# A fitted model's guesses

glassy silicon-nitrogen-hydrogen (40 at.% Si, 18 at.% N and 42 at.% H, 2.353 g/cc)
functional: ML-r2SCAN
remark: a learned potential made the glass
static relative permittivity: 10